formula	space group	functional	result
Fr3La3PuTl9Br24	#14	ML-HSE06	estimated minimum direct energy gap 3.32 eV
cubic ScNiSb(110)/rhombohedral BaTiO3(11-20) interface	-	ML-r2SCAN+rVV10	minimum atom–atom distance between film and substrate 1.93 Å
Rb2CaCe2Se6	#12	ML-r2SCAN+rVV10	electron DOS effective mass 32 mₑ
K4Re2OI10	#139	ML-r2SCAN+rVV10 and HSE06	sub-bandgap reflectance 0.128